Machine-learning estimates, not calculations

YPd3(100) [Pm-3m]/PtSb(10-10) [P63/mmc] junction
functional: ML-predicted r2SCAN+rVV10
work of separation per unit area: 2.35 J/m2

PrSF(001) [P4/nmm]/Sb2Se3(100) [Pnma] junction
functional: ML-predicted r2SCAN+rVV10
work of separation per unit area: 0.35 J/m2

Co(0001) [P63/mmc]/PtCoO2(11-20) [R-3m] junction
functional: ML-predicted r2SCAN+rVV10
work of separation per unit area: 3.08 J/m2

Ni3Ge(111) [Pm-3m]/SrHBr(001) [P4/nmm] junction
functional: ML-predicted r2SCAN+rVV10
remark: this method failed a lab check: work of separation
work of separation per unit area: 0.45 J/m2

Sb2Te3(0001) [R-3m]/AlF3(10-11) [R-3c] junction
functional: ML-predicted r2SCAN+rVV10
work of separation per unit area: 0.21 J/m2

FeNi(101) [P4/mmm]/VP(10-10) [P63/mmc] junction
functional: ML-predicted r2SCAN+rVV10
work of separation per unit area: 3.52 J/m2

NbRu(101) [P4/mmm]/LuPO4(100) [I41/amd] junction
functional: ML-predicted r2SCAN+rVV10
remark: this method failed a lab check: work of separation
work of separation per unit area: 1.16 J/m2

Nb5Se4(100) [I4/m]/Co2MnSi(110) [Fm-3m] junction
functional: ML-predicted r2SCAN+rVV10
work of separation per unit area: 1.24 J/m2

Im-3m K(110) on Ia-3 Y2O3(110)
functional: ML-predicted r2SCAN+rVV10
remark: this method failed a lab check: work of separation
work of separation per unit area: 0.48 J/m2

R-3m Bi(01-12) on I41/amd LuVO4(110)
functional: ML-predicted r2SCAN+rVV10
remark: this method failed a lab check: work of separation
work of separation per unit area: 0.28 J/m2

P213 PdGa(100) on I4/mmm Ca4P2O(001)
functional: ML-predicted r2SCAN+rVV10
remark: this method failed a lab check: work of separation
work of separation per unit area: 1.24 J/m2

Ru2B3(10-11) [P63/mmc]/HfH2(101) [I4/mmm] junction
functional: ML-predicted r2SCAN+rVV10
work of separation per unit area: 3.66 J/m2